Surrogate-model predictions

ML-estimated HSE06 gives the zirconium–chromium complex (Zr_Hf–Cr_i) in hafnium oxide (HfO2) (space group Pca2_1, No. 29) (remark: shallow levels aren't counted) a (+/0) CTL above the VBM of 3.8 eV.
estimated HSE06 predicts that the beryllium–scandium complex (Be_C–Sc_Si) in 3C-silicon carbide (space group F-43m, No. 216) (remark: shallow levels aren't counted) has a (+/0) CTL above the VBM of 0.59 eV.